Surrogate-model predictions

ML-predicted r2SCAN+rVV10 gives a film of Fm3̄m NbC(100) on Cmcm InBr(110) (remark: this method failed a lab check: work of separation) an ideal work of separation (W_sep) of 0.6 J m⁻².